According to ML-r2SCAN, Al5Ni3 (C2/c) has a mean imaginary part of the interband dielectric function from 800 to 2500 nm of 37.
According to ML-r2SCAN, Ag2Cr2In4Pd5Pr2 (P-6m2) has a mean imaginary part of the interband dielectric function from 800 to 2500 nm of 41.
At the ML-r2SCAN level, Sr2RuRh3P4 (P-4m2) shows a mean imaginary part of the interband dielectric function from 800 to 2500 nm of 27.
At the ML-r2SCAN level, Sc2AlRh3 (P2/m) shows a mean imaginary part of the interband dielectric function from 800 to 2500 nm of 46.
At the ML-r²SCAN+rVV10 level, Ag2Se3 (R-3m) shows a mean imaginary part of the interband dielectric function from 800 to 2500 nm of 30.
According to ML-r2SCAN, LaTiSb2Rh2 (P-3m1) has a mean imaginary part of the interband dielectric function from 800 to 2500 nm of 24.
At the ML-r2SCAN level, Ga11Zr (I-4) shows a mean imaginary part of the interband dielectric function from 800 to 2500 nm of 94.
According to ML-r2SCAN, Mg5NbPt6 (Cmmm) has a mean imaginary part of the interband dielectric function from 800 to 2500 nm of 41.
At the ML-r2SCAN level, La5Eu12Sb2Au5 (C222) shows a mean imaginary part of the interband dielectric function from 800 to 2500 nm of 30.
At the ML-r2SCAN level, Ir12LiTi7V16 (P4/mmm) shows a mean imaginary part of the interband dielectric function from 800 to 2500 nm of 50.
According to ML-r2SCAN, WPd4Rh (P2/m) has a mean imaginary part of the interband dielectric function from 800 to 2500 nm of 69.
At the ML-r2SCAN level, Rh3IrB3 (R-3) shows a mean imaginary part of the interband dielectric function from 800 to 2500 nm of 43.
According to ML-r2SCAN, MgSbTl (P-62m) has a mean imaginary part of the interband dielectric function from 800 to 2500 nm of 10.
According to ML-r2SCAN, HfZr8InS5 (P21/m) has a mean imaginary part of the interband dielectric function from 800 to 2500 nm of 38.
According to ML-r2SCAN, Ag3SnSr2 (Cm) has a mean imaginary part of the interband dielectric function from 800 to 2500 nm of 28.
According to ML-r2SCAN, Fe6Pd5Rh (Immm) has a mean imaginary part of the interband dielectric function from 800 to 2500 nm of 22.
At the ML-r2SCAN level, EuIn5Zn2 (Immm) shows a mean imaginary part of the interband dielectric function from 800 to 2500 nm of 68.
According to ML-r2SCAN, ordered Si0.75Ge2.25PtRh2 (P2_1/m) has a mean imaginary part of the interband dielectric function from 800 to 2500 nm of 20.
According to ML-r2SCAN, Al2Co12Ga10In (P-3m1) has a mean imaginary part of the interband dielectric function from 800 to 2500 nm of 21.
At the ML-r2SCAN level, Ag6Mn4Pt9Sn (P4/mmm) shows a mean imaginary part of the interband dielectric function from 800 to 2500 nm of 37.
According to ML-r2SCAN, YZnZr2 (P4mm) has a mean imaginary part of the interband dielectric function from 800 to 2500 nm of 43.
According to ML-r2SCAN, AuPt2Sr2 (C2/c) has a mean imaginary part of the interband dielectric function from 800 to 2500 nm of 23.
According to ML-r2SCAN, La4TiZn5 (P4/mmm) has a mean imaginary part of the interband dielectric function from 800 to 2500 nm of 42.
At the ML-r²SCAN+rVV10 level, As4Hg4Nb3P6Sn4 (Cccm) shows a mean imaginary part of the interband dielectric function from 800 to 2500 nm of 22.
According to ML-r2SCAN, ordered MgMnIn0.5Ga0.5Sn2 (P3) has a mean imaginary part of the interband dielectric function from 800 to 2500 nm of 63.
According to ML-r2SCAN, NOV4 (C2/m) has a mean imaginary part of the interband dielectric function from 800 to 2500 nm of 38.
According to ML-r2SCAN, CuInGe (F-43m) has a mean imaginary part of the interband dielectric function from 800 to 2500 nm of 28.
According to ML-r2SCAN, PaNb5Co6 (Immm) has a mean imaginary part of the interband dielectric function from 800 to 2500 nm of 39.
According to ML-r2SCAN, AgCa2Pt7Si3 (I-4m2) has a mean imaginary part of the interband dielectric function from 800 to 2500 nm of 42.
According to ML-r2SCAN, CaP2Rh5 (Immm) has a mean imaginary part of the interband dielectric function from 800 to 2500 nm of 39.
At the ML-r2SCAN level, Ga2Ir9Sn (P4/mmm) shows a mean imaginary part of the interband dielectric function from 800 to 2500 nm of 41.
According to ML-r2SCAN, Al10Ga5Pt4Sc6 (Pbcm) has a mean imaginary part of the interband dielectric function from 800 to 2500 nm of 37.